Surrogate-model predictions

crystal; space group; case; theory; remark; transition level above valence band (-1/-2) [eV]
monoclinic hafnium oxide; P2_1/c, No. 14; complex of a Mo dopant on a Hf site and an Y dopant on a Hf site; ML-HSE06; shallow levels aren't counted; 4.82